{"formula": "Sr₃Ag₃Zn₈", "sg": "#71", "xc": "ML-r2SCAN", "estimated band gap [eV]": 0.00}
{"formula": "HfNbH₅", "sg": "#58", "xc": "ML-r2SCAN", "estimated band gap [eV]": 0.00}